Surrogate-model predictions

- tetragonal titanium trialuminide (112) with a cubic thorium mononitride (100) overlayer: ML-estimated r2SCAN+rVV10 separation work 2.27 J/m²
- anti-K2NiF4-type Ca<sub>4</sub>Bi<sub>2</sub>O(001) with a D8m pentatungsten trisilicide (100) overlayer: ML-estimated r2SCAN+rVV10 (remark: this method failed a lab check: work of separation) separation work 1.49 J/m²
- hexagonal close-packed osmium(0001) with a hexagonal scandium diboride (10-11) overlayer: ML-estimated r2SCAN+rVV10 separation work 4.26 J/m²
- trigonal palladium thiophosphate (0001) with an orthorhombic Zr<sub>3</sub>AlN(001) overlayer: ML-estimated r2SCAN+rVV10 (remark: this method failed a lab check: work of separation) separation work 2.57 J/m²
- cubic erbium antimonide (100) with a FeB-type titanium monoboride (001) overlayer: ML-estimated r2SCAN+rVV10 separation work 2.41 J/m²
- cubic scandium monoselenide (100) with a monoclinic niobium diarsenide (20-1) overlayer: ML-estimated r2SCAN+rVV10 separation work 1.76 J/m²
- tetragonal Si<sub>3</sub>Ge(112) [diamond structure (110)] with a hexagonal samarium(0001) overlayer: ML-estimated r2SCAN+rVV10 (remark: this method failed a lab check: work of separation) separation work 2.98 J/m²
- orthorhombic silver(III) oxide (110) with a tetragonal lanthanum oxyfluoride (101) overlayer: ML-estimated r2SCAN+rVV10 separation work 1.67 J/m²